Estimated by a model fitted to DFT

{"formula": "Fm-3m LaP(100) on Fm-3m BaTe(100)", "xc": "surrogate r2SCAN+rVV10", "work of separation [J/m²]": 0.47}
{"formula": "ZnCN2 (110)/cubic CuI (110) interface", "xc": "surrogate r2SCAN+rVV10", "work of separation [J/m²]": 0.41}
{"formula": "BAs (110)/RuSi (110) interface", "xc": "surrogate r2SCAN+rVV10", "work of separation [J/m²]": 2.52}
{"formula": "F-43m BN(110) on P2/c InTaO4(110)", "xc": "surrogate r2SCAN+rVV10", "work of separation [J/m²]": 1.93}
{"formula": "Ce (111) on KCl (001)", "xc": "surrogate r2SCAN+rVV10", "remark": "this method failed a lab check: a work of adhesion's change between two substrates", "work of separation [J/m²]": 0.48}
{"formula": "HfGeTe4 (010)/La2TiO5 (100) interface", "xc": "surrogate r2SCAN+rVV10", "work of separation [J/m²]": 0.52}
{"formula": "R-3m Bi(0001) on P-3m1 ZrTe2(0001)", "xc": "surrogate r2SCAN+rVV10", "work of separation [J/m²]": 0.37}
{"formula": "Pm-3m YAg(100) on P63/mmc PtSb(10-10)", "xc": "surrogate r2SCAN+rVV10", "work of separation [J/m²]": 2.98}
{"formula": "TiN (100)/Ti2O (10-10) interface", "xc": "surrogate r2SCAN+rVV10", "work of separation [J/m²]": 3.6}
{"formula": "CuAlTe2 (110)/PbZrO3 (100) interface", "xc": "surrogate r2SCAN+rVV10", "work of separation [J/m²]": 0.88}
{"formula": "P43212 Cu2S(100) on Fm-3m LiBr(100)", "xc": "surrogate r2SCAN+rVV10", "work of separation [J/m²]": 0.33}
{"formula": "Pm-3m CuAu3(110) on Pnnm FeSe2(101)", "xc": "surrogate r2SCAN+rVV10", "remark": "this method failed a lab check: work of separation", "work of separation [J/m²]": 1.45}